Machine-learning estimates for materials that may not exist.

Q: What does ML-DFT (r2SCAN) give for Pd5Cu2Ag [I4/mmm]?
A: The bulk resistivity × electron mean free path is 8.4 ×10⁻¹⁶ Ω m².

Q: What does ML-DFT (r2SCAN) give for tetragonal Ni2Co2CaBaS2 [P4/nmm, no. 129]?
A: The bulk resistivity × electron mean free path is 31.4 ×10⁻¹⁶ Ω m².

Q: What does ML-DFT (r2SCAN) give for tetragonal Sn10In5Sc3Mg12 [P4/mmm, no. 123]?
A: The bulk resistivity × electron mean free path is 18.5 ×10⁻¹⁶ Ω m².

Task: estimate the ML-DFT (r2SCAN) result for tetragonal CGa2Pt9 [P4/mmm, no. 123].
Answer: bulk resistivity × electron mean free path 16.5 ×10⁻¹⁶ Ω m²